Values estimated by a neural network for possibly hypothetical materials (not first-principles results)

Compound; Space group; Case; Method; Remark; VBM depth below vacuum [eV]
BaBiGaO4; P21/m; (210) surface, from the bulk band edges; ML-DFT (r2SCAN); -; 5.74
MgZrN2; I41/amd; (101) surface, from the bulk band edges; ML-hybrid DFT (HSE06); -; 4.57
(110)-oriented SnGa₂CdP₄ surface; I4̄2m, tetragonal; from the bulk band edges; ML-r2SCAN+rVV10; -; 5.39
ZnTa₂O₆ (zinc tantalate); Imm2, orthorhombic; (130) face, from the bulk band edges; ML-DFT (r2SCAN); -; 7.50
(011)-oriented AgBa₂O₃ surface; Cmcm, orthorhombic; from the bulk band edges; ML-DFT (r2SCAN); -; 3.23
(001)-oriented Al₄MnB₂O₁₀ surface; P2₁/c, monoclinic; from the bulk band edges; ML-r2SCAN+U; -; 6.78
Sc2Se2S; P21; (10-1) surface, from the bulk band edges; ML-r2SCAN+rVV10; -; 5.69
(100)-oriented Mg₄CdSe₄S surface; Imm2, orthorhombic; from the bulk band edges; ML-DFT (r2SCAN); -; 6.39
B3Rh6W2O18; Cc; (10-2) surface, from the bulk band edges; ML-r2SCAN+U; -; 5.62
Na2FeCl5; Pnma; (100) surface, from the bulk band edges; ML-hybrid DFT (HSE06); -; 7.97
(100)-oriented Al₂LiAsS₂ surface; I4̄m2, tetragonal; from the bulk band edges; ML-DFT (r2SCAN); -; 5.92
(100)-oriented Gd₆TeO₁₂ surface; Pca2₁, orthorhombic; from the bulk band edges; ML-DFT (r2SCAN); -; 5.26
(0001)-oriented NdCsSe₂ surface; R3̄m, rhombohedral; from the bulk band edges; ML-r2SCAN+rVV10; 4f levels left out; 1.97
NiFe2F8; C2; (001) surface, from the bulk band edges; ML-r2SCAN+U; -; 9.94
La2SF4; R-3m; (10-14) surface, from the bulk band edges; ML-DFT (r2SCAN); -; 6.00
(110)-oriented InLaF₆ surface; Fm3̄m, cubic; from the bulk band edges; ML-DFT (r2SCAN); -; 10.30